ML-r2SCAN+rVV10 gives the VTe2/ML SnS2 contact an unrelaxed work of adhesion of 0.26 J m⁻².
ML-r2SCAN+rVV10 predicts that monolayer WSSe (Se side down) on In(101) has an unrelaxed work of adhesion of 0.40 J m⁻².
ML-r2SCAN+rVV10 gives the TaN(110)/ML WSSe (S side down) contact an unrelaxed work of adhesion of 1.47 J m⁻².
ML-r2SCAN+rVV10 gives monolayer Bi2Te3 on Mo(111) an unrelaxed work of adhesion of 2.90 J m⁻².
ML-r2SCAN+rVV10 gives the RuO2(110)/ML SnO contact an unrelaxed work of adhesion of 1.58 J m⁻².
ML-r2SCAN+rVV10 gives the Rh(111)/ML PtSe2 contact an unrelaxed work of adhesion of 1.84 J m⁻².
ML-r2SCAN+rVV10 predicts that the CoSi2(111)/ML SnS contact has an unrelaxed work of adhesion of 0.79 J m⁻².
ML-r2SCAN+rVV10 predicts that the Co(10-10)/ML ZrS3 contact has an unrelaxed work of adhesion of 3.31 J m⁻².
ML-r2SCAN+rVV10 gives monolayer PtSe2 on Au(111) an unrelaxed work of adhesion of 0.80 J m⁻².
ML-r2SCAN+rVV10 predicts that the VTe2/ML ZrNCl contact has an unrelaxed work of adhesion of 0.24 J m⁻².
ML-r2SCAN+rVV10 predicts that the Re(10-10)/ML PtTe2 contact has an unrelaxed work of adhesion of 2.49 J m⁻².
ML-r2SCAN+rVV10 gives monolayer WSi2N4 on Ta2Se an unrelaxed work of adhesion of 0.35 J m⁻².
ML-r2SCAN+rVV10 gives the Cu(110)/ML WSSe (Se side down) contact an unrelaxed work of adhesion of 0.87 J m⁻².
ML-r2SCAN+rVV10 predicts that the Zr(0001)/ML SnO contact has an unrelaxed work of adhesion of 1.55 J m⁻².
ML-r2SCAN+rVV10 gives the TiSe2/ML MoSSe (S side down) contact an unrelaxed work of adhesion of 0.28 J m⁻².
ML-r2SCAN+rVV10 predicts that the Ca2N/ML PtS2 contact has an unrelaxed work of adhesion of 2.19 J m⁻².
ML-r2SCAN+rVV10 predicts that the Fe(110)/ML InSe contact has an unrelaxed work of adhesion of 2.31 J m⁻².
ML-r2SCAN+rVV10 predicts that the HfN(100)/ML ZrS3 contact has an unrelaxed work of adhesion of 3.63 J m⁻².
ML-r2SCAN+rVV10 gives the Sb(0001)/ML GaSe contact an unrelaxed work of adhesion of 0.22 J m⁻².
ML-r2SCAN+rVV10 predicts that the Ti2CCl2/ML MoSSe (S side down) contact has an unrelaxed work of adhesion of 0.30 J m⁻².
ML-r2SCAN+rVV10 gives the Ti(11-20)/ML MoS2 contact an unrelaxed work of adhesion of 4.64 J m⁻².
ML-r2SCAN+rVV10 predicts that monolayer GeS on PdTe2 has an unrelaxed work of adhesion of 0.34 J m⁻².
ML-r2SCAN+rVV10 gives the Ag(110)/ML WSSe (S side down) contact an unrelaxed work of adhesion of 0.73 J m⁻².
ML-r2SCAN+rVV10 predicts that monolayer InSe on ZrC(100) has an unrelaxed work of adhesion of 0.48 J m⁻².